Q: What does ML-r²SCAN+rVV10 shifted to the HSE06 gap give for C₅H₁₃IO (space group P2₁2₁2₁, #19)?
A: The reciprocal dispersive power is 42.3.

Q: What does ML-r²SCAN shifted to the HSE06 gap give for aluminum orthoborate (space group R3̄c, #167)?
A: The reciprocal dispersive power is 92.

Task: estimate the ML-r²SCAN+rVV10 shifted to the HSE06 gap result for NpV₂SiAs₂F₁₆ (space group C2/m, #12).
Answer: reciprocal dispersive power 19.8

Q: What does ML-r²SCAN+rVV10 shifted to the HSE06 gap give for C₁₈H₁₂Lu₂O₁₄ (space group P1̄, #2)?
A: The reciprocal dispersive power is 24.6.

Q: What does ML-r²SCAN+U shifted to the HSE06 gap give for Li3AlF6 (space group P21/c)?
A: The reciprocal dispersive power is 130.

Q: What does ML-r²SCAN+rVV10 shifted to the HSE06 gap give for C₁₃H₁₆N₂O₂ (space group Cc, #9)?
A: The reciprocal dispersive power is 25.1.

Task: estimate the ML-r²SCAN+U shifted to the HSE06 gap result for Ca₃CoSi₂O₈ (space group P2₁/c, #14).
Answer: reciprocal dispersive power 58.6

Task: estimate the ML-r²SCAN+rVV10 shifted to the HSE06 gap result for C₁₄H₁₇FO₃S (space group P2₁, #4).
Answer: reciprocal dispersive power 32.4

Task: estimate the ML-r²SCAN shifted to the HSE06 gap result for Na₄Ba₄(C₂O₄)₃F₆ (space group P1̄, #2).
Answer: reciprocal dispersive power 62.2

Q: What does ML-r²SCAN shifted to the HSE06 gap give for Ho₂O(CN₂)₂ (space group C2/c, #15)?
A: The reciprocal dispersive power is 30.3.

Task: estimate the ML-r²SCAN+rVV10 shifted to the HSE06 gap result for C₁₀H₈AgSnN₅O₈ (space group P1̄, #2).
Answer: reciprocal dispersive power 18.4

Task: estimate the ML-r²SCAN+U shifted to the HSE06 gap result for sodium chromium fluoride (NaCrF₄) (space group P2₁/c, #14).
Answer: reciprocal dispersive power 62.7

Task: estimate the ML-r²SCAN shifted to the HSE06 gap result for C8H20N2O2Sn (space group P1).
Answer: reciprocal dispersive power 45.0

Task: estimate the ML-r²SCAN shifted to the HSE06 gap result for Ba₂CaMg₂Be₄H₁₈ (space group C2/c, #15).
Answer: reciprocal dispersive power 27.1

Q: What does ML-r²SCAN+rVV10 shifted to the HSE06 gap give for CsKRb₂Th₂Cl₁₂ (space group P1̄, #2)?
A: The reciprocal dispersive power is 43.4.

Task: estimate the ML-r²SCAN shifted to the HSE06 gap result for strontium magnesium oxide (SrMg₃₁O₃₂) (space group Pm3̄m, #221).
Answer: reciprocal dispersive power 65

Task: estimate the ML-r²SCAN shifted to the HSE06 gap result for silver platinum titanium oxide (Ag₄PtTiO₆) (space group C2, #5).
Answer: reciprocal dispersive power 9.7

Task: estimate the ML-r²SCAN+rVV10 shifted to the HSE06 gap result for SbPF₆ (space group Pm, #6).
Answer: reciprocal dispersive power 40.6

Q: What does ML-r²SCAN shifted to the HSE06 gap+SOC give for lithium thallium lanthanum chloride (LiTl₂LaCl₆) (space group R3, #146)?
A: The reciprocal dispersive power is 30.0.

Q: What does ML-r²SCAN shifted to the HSE06 gap give for SrMn₂Ga₄Ge₃N₁₀ (space group I4̄2d, #122)?
A: The reciprocal dispersive power is 17.7.

Task: estimate the ML-r²SCAN shifted to the HSE06 gap result for Y₂HgTeRu₂O₁₁ (space group C2/c, #15).
Answer: reciprocal dispersive power 8.4

Task: estimate the ML-r²SCAN+rVV10 shifted to the HSE06 gap result for C₂₂H₁₆F₆N₄O₈Se₂U (space group P1̄, #2).
Answer: reciprocal dispersive power 21.3

Q: What does ML-r²SCAN shifted to the HSE06 gap give for calcium silver chloride (CaAg₂Cl₄) (space group C2/m, #12)?
A: The reciprocal dispersive power is 32.9.

Q: What does ML-r²SCAN shifted to the HSE06 gap give for TlScS2O8 (space group P-3m1)?
A: The reciprocal dispersive power is 49.4.